Estimates from a network trained on simulations.

R-3m KTbS2(10-14) on Pnma SrH2(001) was studied in ML-r2SCAN+rVV10 with HSE06 band edges (remark: 4f levels left out), where its conduction-band edge of the film above that of the substrate equals -0.9 eV.

BaMgWO5 in P21/c was studied in ML-r2SCAN meta-GGA, where its C$_{44}$ equals 42 GPa.

Within ML-r2SCAN meta-GGA, Ti$_3$VO$_6$ in Cc (temp. 300 K) is found to have a median τ$_{ph}$ (heat carriers) of 10 ps.

Within ML-r2SCAN+rVV10, Na$_2$TeBr$_6$ in R$\bar{3}$m is found to have a F$_{vib}$ including zero-point energy at 600 K of -237 meV per atom.

Within ML-r2SCAN meta-GGA, Ge$_3$SbS$_7$ in P4$_2$/mcm is found to have a F$_{vib}$ including zero-point energy at 200 K of 15 meV per atom.

Cs$_2$CaMgCl$_6$ in R$\bar{3}$ was studied in ML-r2SCAN + SOC, where its r²SCAN bandgap including SOC equals 6.2 eV.

Within ML-r2SCANh, SrZn$_4$In$_2$Sn$_8$C$_6$O$_{30}$ in P2$_1$/c is found to have a crystallographic density D$_x$ of 5.0 g/cm³.

MgHgBi$_2$I$_2$O$_4$ in P$\bar{1}$ was studied in ML-r2SCAN+rVV10 shifted to the HSE06 gap, where its real part of the complex refractive index at 589 nm equals 2.6.

Y$_3$ReB$_7$ in Cmcm was studied in ML-r2SCAN meta-GGA, where its largest local moment equals 0.15 Bohr magnetons.

Within ML-r2SCAN + SOC, Cs$_2$ReO$_3$Cl$_3$ in Pnma is found to have a valence-band spin-splitting strength α$_v$ of 0.000 eV Å.

Within ML-r2SCAN meta-GGA, Cd$_6$Zn(SeH)Se$_6$Cl in Pmn2$_1$ is found to have a crystallographic density D$_x$ of 5.2 g/cm³.

Within ML-r2SCAN meta-GGA, La$_2$MgInAg$_2$ in C2/m is found to have a volume-normalized absorption cross section of a small nanosphere in water (700–1350 nm) of 5.6 μm²/μm³.

A neutral missing carbon atom (v$_{\mathrm{C}}$) in CaNb$_2$C$_2$ in Immm was studied in ML-r2SCAN meta-GGA, where its M$_{tot}$(with vacancy) − M$_{tot}$(pristine) equals 0.00 Bohr magnetons.

Within ML-r2SCAN meta-GGA, Ba$_4$AgGa in R3m is found to have a 450 nm reflectance of 41 %.

the Cd(0001)–WB(110) interface was studied in ML-r2SCAN+rVV10, where its interface distance d$_{int}$ equals 2.2 angstrom.

Within ML-r2SCAN meta-GGA, LaAu$_7$ in Fm$\bar{3}$m is found to have a characteristic Debye temperature Θ of 123 K.